Estimated by a model fitted to DFT

Task: estimate the ML-estimated r2SCAN+rVV10 result for SrMg(100) (Pm-3m) on InGaO3(11-20) (P63/mmc) (remark: this method failed a lab check: work of separation).
Answer: W_sep 3.17 J/m²

Task: estimate the ML-estimated r2SCAN+rVV10 result for a film of Au(001) on WO2(100) (remark: this method has passed no lab check, and failed one on pairs that react).
Answer: W_sep 1.46 J/m²

Task: estimate the ML-estimated r2SCAN+rVV10 result for Ag(110) (Fm-3m) on SrPd2(111) (Fd-3m).
Answer: W_sep 1.79 J/m²

Task: estimate the ML-estimated r2SCAN+rVV10 result for LiZn(100) (Fd-3m) on BaAgP(10-10) (P63/mmc) (remark: this method failed a lab check: work of separation).
Answer: W_sep 1.16 J/m²

Task: estimate the ML-estimated r2SCAN+rVV10 result for AlSb(110) (F-43m) on Ca2AsI(10-14) (R-3m).
Answer: W_sep 0.6 J/m²

Q: What does ML-estimated r2SCAN+rVV10 give for Im-3m Ta(111) on P63/mmc Ti2AlN(0001)?
A: The W_sep is 4.31 J/m².

Q: What does ML-estimated r2SCAN+rVV10 give for MoS2(0001) (R3m) on PbF4(001) (I4/mmm)?
A: The W_sep is 0.29 J/m².

Q: What does ML-estimated r2SCAN+rVV10 give for Au(100) (Fm-3m) on CsAuCl3(001) (I4/mmm) (remark: this method failed a lab check: work of separation)?
A: The W_sep is 0.25 J/m².